ML estimates for known or invented materials.

In2AuAsTe2 (I-42m) was studied in ML-r²SCAN, where its rigidity modulus equals 17.8 GPa.